Rough figures, taken from calculations and perturbed at random

Calculations on Ge on Al's site next to interstitial N in wurtzite AlN (P63mc) with approximate DFT-HSE06 yield a trap level E$_{t}$ − E$_{v}$ (0/2-) of 4.37 eV.
Calculations on the (Mg$_{\mathrm{Al}}$–V$_{\mathrm{O}}$) defect complex in alpha-Al$_{2}$O$_{3}$ with approximate DFT-HSE06 yield a binding energy of the complex (E$_{F}$ at the VBM, positive if bound) of 0.28 eV.
Calculations on the (S$_{\mathrm{Si}}$–O$_{\mathrm{i}}$) defect complex in Si with approximate DFT-HSE06 yield a binding energy of the complex (S$_{\mathrm{Si}}$ (q = +1) + O$_{\mathrm{i}}$ (q = 0) -> (S$_{\mathrm{Si}}$–O$_{\mathrm{i}}$) (q = +1), positive if bound) of 0.02 eV.
Calculations on the (Al$_{\mathrm{Ga}}$–Sn$_{\mathrm{Ga}}$) defect complex in β-Ga$_{2}$O$_{3}$ with approximate DFT-HSE06 yield a binding energy of the complex (E$_{F}$ at midgap, positive if bound) of 0.19 eV.
With approximate DFT-r2SCAN, we obtain for interstitial silver diffusion in 3C-SiC (F-43m) (q=+1) an E$_{mig}$ for 3D diffusion of 1.55 eV.
With approximate DFT-HSE06, we obtain for the (Sn$_{\mathrm{In}}$–V$_{\mathrm{In}}$) defect complex in bixbyite In$_{2}$O$_{3}$ (Ia-3) (remark: the host may rearrange around Sn_In–v_In(+1)) a binding energy of the complex (Sn$_{\mathrm{In}}$ (q = +1) + V$_{\mathrm{In}}$ (q = 0) -> (Sn$_{\mathrm{In}}$–V$_{\mathrm{In}}$) (q = +1), positive if bound) of 0.4 eV.
Calculations on the (B$_{\mathrm{Si}}$–N$_{\mathrm{O}}$) defect complex in orthorhombic N2 O1 Si2 (Cmc2$_{1}$) with approximate DFT-HSE06 yield a trap level E$_{t}$ − E$_{v}$ (0/1-) of 1.98 eV.
Calculations on Cu on Ga's site next to Mg on Ga's site in zinc-blende GaAs (F-43m) with approximate DFT-HSE06 yield a trap level E$_{t}$ − E$_{v}$ (2-/3-) of 0.98 eV.
With approximate DFT-HSE06, we obtain for the (La$_{\mathrm{Zr}}$–N$_{\mathrm{O}}$) defect complex in monoclinic ordered Hf$_{0.5}$Zr$_{0.5}$O$_{2}$ (Pc) (ordered alloy) a trap level E$_{t}$ − E$_{v}$ (1+/0) of 1.99 eV.
With approximate DFT-HSE06, we obtain for In on Hf's site next to interstitial Li in monoclinic HfO2 (P21/c) a binding energy of the complex (In$_{\mathrm{Hf}}$ (q = 0) + Li$_{\mathrm{i}}$ (q = +1) -> (In$_{\mathrm{Hf}}$–Li$_{\mathrm{i}}$) (q = +1), positive if bound) of -0.5 eV.
Calculations on the (Hf$_{\mathrm{Zr}}$–Si$_{\mathrm{Zr}}$) defect complex in monoclinic ZrO$_{2}$ with approximate DFT-HSE06 yield a binding energy of the complex (neutral defects, positive if bound) of -0.22 eV.
Calculations on the (Be$_{\mathrm{Ga}}$–V$_{\mathrm{Ga}}$) defect complex in Ga1 N1 with approximate DFT-HSE06 (remark: Be_Ga–v_Ga can rearrange into a lower defect) yield a binding energy of the complex (Be$_{\mathrm{Ga}}$ (q = -1) + V$_{\mathrm{Ga}}$ (q = -1) -> (Be$_{\mathrm{Ga}}$–V$_{\mathrm{Ga}}$) (q = -2), positive if bound) of -0.2 eV.
With approximate DFT-HSE06, we obtain for In migration by the vacancy mechanism in GeO2 (P42/mnm) (rutile, on Ge's site, paired with a vacancy of Ge, charge -5) (remark: The guest and the vacancy have formal charges of one sign, so they may repel, and be kept together only by the definition) an E$_{m}$ along [1 -1 0] of 2.6 eV.
With approximate DFT-HSE06, we obtain for the (F$_{\mathrm{O}}$–Si$_{\mathrm{Ga}}$) defect complex in monoclinic Ga1 In1 O4 Zn1 (P2/m) (ordered alloy) a binding energy of the complex (E$_{F}$ at the CBM, positive if bound) of -0.49 eV.
Calculations on the (Ge$_{\mathrm{Y}}$–Ge$_{\mathrm{Y}}$) defect complex in cubic Y$_{2}$O$_{3}$ with approximate DFT-HSE06 yield a binding energy of the complex (neutral defects, positive if bound) of 2.18 eV.
With approximate DFT-HSE06, we obtain for the (Cd$_{\mathrm{Ga}}$–O$_{\mathrm{P}}$) defect complex in Ga1 P1 a trap level E$_{t}$ − E$_{v}$ (0/2-) of 1.61 eV.
Calculations on the (C$_{\mathrm{N}}$–V$_{\mathrm{B}}$) defect complex in hexagonal BN with approximate DFT-HSE06 (remark: C_N–v_B(0) can rearrange into a lower defect; C_N–v_B can rearrange into a lower defect; v_B can rearrange into a lower defect) yield a binding energy of the complex (neutral defects, positive if bound) of 1.86 eV.
With approximate DFT-r2SCAN, we obtain for interstitial gallium diffusion in rhombohedral LiTaO$_{3}$ (R3c) (q=+3) a migration barrier in the (0 0 1) plane of 2.39 eV.
With approximate DFT-r2SCAN, we obtain for interstitial gold diffusion in Al1 As1 (q=-1) an E$_{mig}$ for 3D diffusion of 0.54 eV.
With approximate DFT-HSE06, we obtain for the (C$_{\mathrm{Si}}$–K$_{\mathrm{i}}$) defect complex in α-quartz SiO$_{2}$ (P3$_{2}$21) a binding energy of the complex (C$_{\mathrm{Si}}$ (q = 0) + K$_{\mathrm{i}}$ (q = +1) -> (C$_{\mathrm{Si}}$–K$_{\mathrm{i}}$) (q = +1), positive if bound) of 0.31 eV.
Calculations on Al on Zn's site next to F on O's site in wurtzite ZnO (P63mc) with approximate DFT-HSE06 yield a binding energy of the complex (E$_{F}$ at midgap, positive if bound) of -0.39 eV.
With approximate DFT-HSE06, we obtain for the (B$_{\mathrm{Ge}}$–S$_{\mathrm{Ge}}$) defect complex in Ge a trap level E$_{t}$ − E$_{v}$ (1+/0) of 0.45 eV.
With approximate DFT-HSE06, we obtain for interstitial antimony diffusion in bixbyite Sc$_{2}$O$_{3}$ (Ia-3) (q=+1) an E$_{mig}$ for 3D diffusion of 2.71 eV.
Calculations on the (La$_{\mathrm{Hf}}$–P$_{\mathrm{Si}}$) defect complex in hafnon (HfSiO$_{4}$) with approximate DFT-HSE06 yield a trap level E$_{t}$ − E$_{v}$ (0/2-) of 6.07 eV.
With approximate DFT-HSE06, we obtain for the (C$_{\mathrm{Si}}$–P$_{\mathrm{Si}}$) defect complex in beta-Si$_{3}$N$_{4}$ (P6$_{3}$/m) (remark: C_Si–P_Si(-5) can rearrange into a lower defect; C_Si–P_Si(-5) has rearranged away from the named sites; the host may rearrange around C_Si–P_Si(-5); C_Si–P_Si(-5) may not be converged; some electrons of C_Si–P_Si(-5) may be the host's own) a trap level E$_{t}$ − E$_{v}$ (3-/5-) of 5.43 eV.
Calculations on Cl on Se's site next to interstitial H in 2H-WSe2 (P63/mmc) with approximate DFT-HSE06 yield a binding energy of the complex (Cl$_{\mathrm{Se}}$ (q = +1) + H$_{\mathrm{i}}$ (q = +1) -> (Cl$_{\mathrm{Se}}$–H$_{\mathrm{i}}$) (q = +2), positive if bound) of -0.44 eV.
Calculations on the (Mg$_{\mathrm{C}}$–P$_{\mathrm{C}}$) defect complex in diamond (C) with approximate DFT-HSE06 yield a binding energy of the complex (E$_{F}$ at the VBM, positive if bound) of 0.11 eV.
With approximate DFT-HSE06, we obtain for the (Ga$_{\mathrm{Si}}$–F$_{\mathrm{i}}$) defect complex in zinc-blende Si$_{0.5}$Ge$_{0.5}$ (ordered alloy) (remark: Ga_Si–F_i(0) can rearrange into a lower defect; Ga_Si–F_i can rearrange into a lower defect; F_i can rearrange into a lower defect) a binding energy of the complex (neutral defects, positive if bound) of 1.02 eV.
Calculations on interstitial beryllium diffusion in zinc-blende BAs (F-43m) (q=+2) with approximate DFT-r2SCAN yield an E$_{mig}$ for 3D diffusion of 1.15 eV.